# Approximate values from a learned model for real and hypothetical materials

Calculations on the SbI3(0001)/NbBO4(110) heterojunction with ML-r2SCAN+rVV10 with HSE06 band edges yield an E_v(SbI3) - E_v(NbBO4) of 3.05 eV. With ML-r2SCAN+rVV10, we obtain for Bi4As2S3(11-1) (#12) an E_vac − E_F of 4.50 eV. Calculations on Cl dissolved in Mo at 550 K with ML-DFT (r2SCAN) yield a free energy of solute segregation to grain boundaries of -2.26 eV. Calculations on C12H12CuN10O6 (P-1) with ML-r2SCAN+rVV10 yield an electron band mass of 26.4 m0. Calculations on Ac4AsO3 (C2/m) with ML-DFT (r2SCAN) yield a modulus of rigidity (G) of 41.0 GPa. With ML-r2SCAN+rVV10, we obtain for RhCu3In7Sc4(001) (#12) a specific surface energy of 1.29 J m⁻². With ML-DFT (r2SCAN), we obtain for ZnCuLa (#12) a plasma frequency ω_p of 3.61 eV. Calculations on the (110) surface of CaGa2S4 (P21/c) (from the bulk band edges) with ML-hybrid DFT (HSE06) yield an ionization potential (IP) of 6.89 eV.